According to ML-hybrid DFT (HSE06), antisite Ti on the Lu sublattice (Ti_Lu) in Lu2Ti4O11 (space group C2/c, no. 15) (remark: further charges may be stable) has a (+1/0) level relative to the valence band maximum of 3.71 eV.